Estimates, from a fitted model

For each compound: ML-estimated thermal conductivity k [W/(m K)]; ML-estimated formation enthalpy per atom [eV/at.]
Fm-3m AgH is 4.1, 0.19
RbAg5Te3 is 0.19, -0.34
Ag3GeP7 is 1.6, -0.09
SrMgSiO4 is 2.3, -3.34
Li21Al6Sb2 is 18, -0.26
Ho1.7Sm0.3O3 is 4.3, -3.90
Al0.84Y0.16N is 4.7, -1.64
Fe2.81Al0.0768Ga0.0032O4 is 9, -1.73